ML-r2SCAN+U predicts that cubic F₆K₂MnV [Fm-3m] has a B/G of 2.24.
ML-r2SCAN gives tetragonal Ag₄La₁₆NiSc₃ [I4/mmm] a B/G of 2.33.
ML-r2SCAN gives cubic BiKPt [P2₁3] a B/G of 3.68.
ML-r2SCAN gives monoclinic AuPd₂Pt [C2/m] a B/G of 3.90.
ML-r2SCAN predicts that Sc4AlGaIr2S12 [R3] has a B/G of 2.24.
ML-r2SCAN gives trigonal Cr₅SiV₆ [P-3m1] a B/G of 1.83.
ML-r2SCAN predicts that CoCaTe4 [P21/c] has a B/G of 1.65.
ML-r2SCAN gives cubic GeP₁₀Sb [P-43m] a B/G of 1.61.
ML-r2SCAN+rVV10 predicts that tetragonal Cd₂NSr₄ [I4₁/amd] has a B/G of 1.70.
ML-r2SCAN gives CaIrSn3 [I4mm] a B/G of 3.78.
ML-r2SCAN gives trigonal Fe₃Ni₆PdPt₃ [P3] a B/G of 2.52.
ML-r2SCAN predicts that monoclinic N₅Sc₃Ti₃ [C2/m] has a B/G of 1.39.